Within ML-r²SCAN+rVV10 with HSE06 band edges, monolayer MoSSe (Se side down) on Sc(10-10) (remark: this method failed a lab check) is found to have a barrier height Φ_Bn of 0.88 eV. monolayer HfS2 contacted by Hf(0001) was studied in ML-r²SCAN+rVV10 with HSE06 band edges (remark: this method failed a lab check), where its barrier height Φ_Bn equals 0.43 eV. Within ML-r²SCAN+rVV10 with HSE06 band edges, monolayer GaTe on TiSe2 (remark: this method failed a lab check) is found to have a barrier height Φ_Bn of 1.67 eV. Within ML-r²SCAN+rVV10 with HSE06 band edges, monolayer SnS2 contacted by Mo(110) (remark: this method failed a lab check) is found to have a barrier height Φ_Bn of 0.98 eV. monolayer MoS2 contacted by CoSi2(111) was studied in ML-r²SCAN+rVV10 with HSE06 band edges (remark: this method failed a lab check), where its barrier height Φ_Bn equals 0.98 eV. Within ML-r²SCAN+rVV10 with HSE06 band edges, monolayer ZrSe2 on Ag(100) (remark: this method failed a lab check) is found to have a barrier height Φ_Bn of 0.23 eV. Within ML-r²SCAN+rVV10 with HSE06 band edges, monolayer SnSe2 contacted by ZrSiSe (remark: this method failed a lab check) is found to have a barrier height Φ_Bn of 0.21 eV. monolayer MoTe2 contacted by Sb(0001) was studied in ML-r²SCAN+rVV10 with HSE06 band edges (remark: this method failed a lab check), where its barrier height Φ_Bn equals 0.35 eV.